Within ML-DFT-r2SCAN, GaAuCo₂ (Fm-3m) is found to have a shear modulus of elasticity of 46.7 GPa. HfSn₂Sc (P4mm) was studied in ML-DFT-r2SCAN, where its shear modulus of elasticity equals 41.9 GPa. pyrochlore calcium pyroantimonate was studied in ML-r2SCAN+rVV10, where its shear modulus of elasticity equals 106 GPa. CoIn3Al8 (P3m1) was studied in ML-DFT-r2SCAN, where its shear modulus of elasticity equals 28.7 GPa. Within ML-r2SCAN+U+rVV10, UTlCl₄ (C2/c) is found to have a shear modulus of elasticity of 9.1 GPa. Within ML-DFT-r2SCAN, Ni₃Pa₃As₄ (I-43d) is found to have a shear modulus of elasticity of 70 GPa. C₁₂H₄N₂O₂ (P-1) was studied in ML-r2SCAN+rVV10, where its shear modulus of elasticity equals 7.2 GPa. Ga₂Ta₃N (P4₁32) was studied in ML-r2SCAN+rVV10, where its shear modulus of elasticity equals 122 GPa. VAl₃O₆ (R-3) was studied in ML-r2SCAN+U, where its shear modulus of elasticity equals 132 GPa. Within ML-DFT-r2SCAN, PbY₂O (P4/nmm) is found to have a shear modulus of elasticity of 35.4 GPa. GaLa₄N₂Se (P-6m2) was studied in ML-DFT-r2SCAN, where its shear modulus of elasticity equals 36.7 GPa. Within ML-r2SCAN+rVV10, Bi5O7I (C2/m) is found to have a shear modulus of elasticity of 21.1 GPa.